crystal & space group & case & theory & remark & (0/+) defect level above the top of the valence band [eV] \\
\hline
C20H14O2 & P-1 & S on O's site & ML-DD-RSH-CAM & further charges may be stable & 0.72 \\
BaSrSi & #129 & O on the Si site (OSi) & ML-HSE06 & further charges may be stable & 0.37 \\
ScAl$_3$C$_3$ & #194 & Si on the Al site (SiAl) & ML-HSE06 & further charges may be stable & 0.73 \\
Li$_2$CN$_2$ & #139 & H interstitial (H$_\text{i}$) & ML-r²SCAN with HSE06 band edges & further charges may be stable & 2.65 \\
ZnGeAsP & Cc & P vacancy & ML-DD-RSH-CAM & further charges may be stable & 0.43 \\
Ba3Se2S & C2/m & F on Se's site & ML-HSE06 & further charges may be stable & 2.88 \\
InGa$_2$Sb$_3$ & #9 & Sb antisite on the In site (SbIn) & ML-DD-RSH-CAM & further charges may be stable & 0.64 \\
CsTaB$_2$O$_6$ & #31 & O self-interstitial (O$_\text{i}$) & ML-r²SCAN with HSE06 band edges & further charges may be stable & 1.49 \\